# Output of a DFT surrogate for known or invented materials (not first-principles results)

ML-HSE06 predicts that N at the S position (N_S) in rhombohedral K3SbSe3S in #161 (remark: further charges may be stable) has an E(0/-1) - E_VBM of 1.51 eV. ML-r2SCAN+rVV10 gives orthorhombic V2Nb3B6 in #65 a bulk modulus of 285 GPa. ML-r2SCAN predicts that monoclinic AgPd3Ca4 in #14 has a predicted band-gap energy of 0.00 eV. ML-r2SCAN+rVV10 predicts that tetragonal AuAg3Sr2Sb4 in #115 has a formation enthalpy of -0.48 eV atom⁻¹. ML-r2SCAN with HSE06 band edges gives the InGaAs2(001)/Mo2N interface (remark: this method failed a lab check) an electron Schottky barrier of -0.10 eV. ML-r2SCAN gives hexagonal Hf5B2 in #187 a formation enthalpy of -0.36 eV atom⁻¹. ML-r2SCAN gives LiZnBS3 in Cc a hole mass of 1.15 m0. ML-PBEsol gives LiTi3N2 in P63/mmc a bulk modulus of 122 GPa.